{"formula": "Al2GeSe4", "sg": "P21", "xc": "ML-r2SCAN+D4", "volume [Å3/atom]": 26.2}